Compound & Space group & Method & Remark & Result \\
\hline
SrY2O4 (100)/SnTe (110) heterostructure & - & ML-r2SCAN+rVV10 with HSE06 band edges & - & valence-band edge of SrY2O4 above that of SnTe -2.67 eV \\
bilayer of Sr2BiO2Br2 & - & ML-r2SCAN+rVV10 & this method failed a lab check & work of adhesion 0.298 J/m² \\
orthorhombic Cd6TeSO12 & Ibca, No. 73 & ML-HSE & without LO-TO splitting & highest-frequency Γ mode without LO–TO splitting 902 cm⁻¹ \\
hexagonal TaNd3O4Cl6 & P63/m, No. 176 & ML-HSE & 4f levels left out & estimated bandgap energy 5.09 eV \\
amorphous Hf44Al33Y23 oxide & - & ML-r2SCAN+rVV10 & a learned potential made the glass & energy of formation ΔEf -3.62 eV/atom \\
tetragonal Ca2Y6Si6Ni7 & P4/mmm, No. 123 & ML-r²SCAN & - & bulk modulus B0 83 GPa \\
Sr2SnO4 & P42/ncm & ML-r²SCAN & - & electron effective mass 0.41 m₀ \\
rhombohedral potassium calcium chromium oxide (K2CaCr2O8) & R-3m, No. 166 & ML-r²SCAN & - & estimated bandgap energy 3.03 eV \\